Learned estimates of DFT results for materials that may not exist (not first-principles results)

crystal	functional	remark	estimated Tauc gap [eV]
melt-quenched amorphous Zr–La–O–N (26.4 at.% Zr, 17.6 at.% La, 10.1 at.% O and 46 at.% N)	ML-r2SCAN with HSE06's shift	a learned potential made the glass; this method failed a lab check	2.7
melt-quenched amorphous Sr–La–Si–O (25.6 at.% Sr, 9.1 at.% La, 8.7 at.% Si and 56.6 at.% O)	ML-r2SCAN with HSE06's shift	a learned potential made the glass; this method failed a lab check	4.8
melt-quenched amorphous GeTeS (atomic ratio Ge:Te:S = 6:23:71)	ML-r2SCAN with HSE06's shift	a learned potential made the glass; this method failed a lab check	1.4
melt-quenched amorphous Hf–Si–Al–O (19 at.% Hf, 11.5 at.% Si, 3.4 at.% Al and 66.1 at.% O)	ML-r2SCAN with HSE06's shift	a learned potential made the glass; this method failed a lab check	5.8
melt-quenched amorphous InAgTe (atomic ratio In:Ag:Te = 28:9:63)	ML-r2SCAN with HSE06's shift	a learned potential made the glass; this method failed a lab check	0.7
melt-quenched amorphous Hf–La–Si–Sr–O (21.6 at.% Hf, 7.4 at.% La, 3.9 at.% Si, 2.5 at.% Sr and 64.6 at.% O)	ML-r2SCAN with HSE06's shift	a learned potential made the glass; this method failed a lab check	5.6
melt-quenched amorphous Zr–O–N (37.2 at.% Zr, 39.6 at.% O and 23.2 at.% N)	ML-r2SCAN with HSE06's shift	a learned potential made the glass; this method failed a lab check	3.2
melt-quenched amorphous GeSiTeSe (atomic ratio Ge:Si:Te:Se = 19:8:26:47)	ML-r2SCAN with HSE06's shift	a learned potential made the glass; this method failed a lab check	1.1
melt-quenched amorphous Hf–Al–Mg–O (18.8 at.% Hf, 15.1 at.% Al, 2.9 at.% Mg and 63.2 at.% O)	ML-r2SCAN with HSE06's shift	a learned potential made the glass; this method failed a lab check	5.7
melt-quenched amorphous GeTeSeS (atomic ratio Ge:Te:Se:S = 23:25:35:17)	ML-r2SCAN with HSE06's shift	a learned potential made the glass; this method failed a lab check	1.2
melt-quenched amorphous La–Ti–Ge–O (21 at.% La, 12.9 at.% Ti, 2.9 at.% Ge and 63.2 at.% O)	ML-r2SCAN with HSE06's shift	a learned potential made the glass; this method failed a lab check	4.7
melt-quenched amorphous Ca–Al–O (34.2 at.% Ca, 12.6 at.% Al and 53.2 at.% O)	ML-r2SCAN with HSE06's shift	a learned potential made the glass; this method failed a lab check	4.8
amorphous Al39Co34Y19Si8 oxide	ML-r2SCAN with HSE06's shift	a learned potential made the glass; this method failed a lab check	4.3
melt-quenched amorphous Si–B–Al–Ti–O (12.2 at.% Si, 10.7 at.% B, 10.3 at.% Al, 3.7 at.% Ti and 63.2 at.% O)	ML-r2SCAN with HSE06's shift	a learned potential made the glass; this method failed a lab check	4.6
amorphous Ge60W22Si18 oxide	ML-r2SCAN with HSE06's shift	a learned potential made the glass; this method failed a lab check	4.7
amorphous Si76Mg16B8 oxynitride with 20% N	ML-r2SCAN with HSE06's shift	a learned potential made the glass; this method failed a lab check	5.8
melt-quenched amorphous SnGeAs (atomic ratio Sn:Ge:As = 54:15:31)	ML-r2SCAN with HSE06's shift	a learned potential made the glass; this method failed a lab check	0.3
melt-quenched amorphous Zn–Si–Hf–Ga–O (21.6 at.% Zn, 10.6 at.% Si, 7.3 at.% Hf, 1.2 at.% Ga and 59.3 at.% O)	ML-r2SCAN with HSE06's shift	a learned potential made the glass; this method failed a lab check	4.1
melt-quenched amorphous La–Si–O (29.4 at.% La, 8.8 at.% Si and 61.8 at.% O)	ML-r2SCAN with HSE06's shift	a learned potential made the glass; this method failed a lab check	5.4
melt-quenched amorphous Al–Na–Zr–O (26.2 at.% Al, 14.9 at.% Na, 4.1 at.% Zr and 54.9 at.% O)	ML-r2SCAN with HSE06's shift	a learned potential made the glass; this method failed a lab check	5.4
melt-quenched amorphous Ge–Bi–O (29.1 at.% Ge, 5.1 at.% Bi and 65.8 at.% O)	ML-r2SCAN with HSE06's shift	a learned potential made the glass; this method failed a lab check	4.7
melt-quenched amorphous Si–Al–O–N (32.1 at.% Si, 9.1 at.% Al, 20.6 at.% O and 38.2 at.% N)	ML-r2SCAN with HSE06's shift	a learned potential made the glass; this method failed a lab check	5.0
melt-quenched amorphous Sn26.7Si6.7O66.7	ML-r2SCAN with HSE06's shift	a learned potential made the glass; this method failed a lab check	2.6
melt-quenched amorphous Si–B–O–N (23.6 at.% Si, 17.1 at.% B, 32.7 at.% O and 26.7 at.% N)	ML-r2SCAN with HSE06's shift	a learned potential made the glass; this method failed a lab check	5.1